# Neural-network predictions for known or invented materials (not first-principles results)

monoclinic TaScO4 (P2/c), I_O defect
functional: ML-HSE06 hybrid DFT
remark: further charges may be stable
transition level above valence band (0/-1): 4.90 eV